Surrogate-model predictions

formula & theory & remark & interface separation energy [J m-2] \\
\hline
Mo$_{2}$B(101)/Gd$_{3}$NbO$_{7}$(100) junction & ML-r2SCAN+rVV10 & this method failed a lab check: work of separation & 2 \\
Fd-3m HfMo2(110) on P63/mmc Nb2GaC(0001) & ML-r2SCAN+rVV10 & - & 4.6 \\
LaRh$_{2}$(100)/LuIr$_{2}$(100) junction & ML-r2SCAN+rVV10 & - & 4.6 \\
TaO$_{2}$(100)/LaOF(001) junction & ML-r2SCAN+rVV10 & this method failed a lab check: work of separation & 1.9 \\